OTi3 (P-31c) by ML-DFT (r2SCAN) => modulus of rigidity 84 GPa
Ba2PbSnO6 (Immm), at 300 K by ML-DFT (r2SCAN) => lattice contribution to thermal conductivity in the isotopically pure limit 3.17 W/mK
IrSnZr (R-3m), Zr diffusion via vacancies, path: the easiest by ML-r2SCAN on a learned potential's paths => E_m 2.33 eV
FrCsLi2Hg6O8 (P1) by ML-DFT (r2SCAN) => electron band mass 0.94 m₀
Sr4CaS5 (I4/m) by ML-PBE0 (remark: without LO-TO splitting) => highest optical phonon frequency at Γ 254 cm^-1
HgS2Zn (Pnma) by ML-hybrid DFT (HSE06) => estimated E_g 1.83 eV
BaGa2S2O2 (Cc), N on O's site by ML-r2SCAN with HSE06 band edges (remark: further charges may be stable) => (1+/0) charge transition level above the VBM 0.70 eV
copper scandium oxide (CuScO2) (Pna21), calculated at 300 K by ML-DFT (r2SCAN) => lattice contribution to thermal conductivity in the isotopically pure limit 2.06 W/mK
IrMnZn(211) surface (F-43m) by ML-DFT (r2SCAN) => surface formation energy 1.83 J m-2
KSnP (P63mc), at 300 K by ML-r2SCAN+rVV10 => lattice contribution to thermal conductivity in the isotopically pure limit 5.0 W/mK
SrZn2O3 (Immm), interstitial H by an ML model of the study of a defect (r2SCAN, against HSE06's band edges) (remark: further charges may be stable) => defect formation energy E_f (E_F at midgap, most favorable chemical potentials) 0.66 eV
Fe5GaZn2 (I4/mmm) by ML-DFT (r2SCAN) => ω_p 4.89 eV
Hf2Au/Si (001), with N segregation by ML-DFT (r2SCAN) => interfacial energy γ 0.07 J m-2
amorphous La47Ga29Al24 oxide by ML-r2SCAN+rVV10 (remark: a learned potential made the glass) => formation energy per atom -3.15 eV/atom
Ru2P on GaP(001) by ML-DFT (r2SCAN) => interfacial energy γ 0.86 J m-2
Nb0.44Ta0.4Ti0.1Si0.06O2.42 glass by ML-r2SCAN with HSE06's shift (remark: a learned potential made the glass; this method failed a lab check) => estimated optical band gap (Tauc) 4.28 eV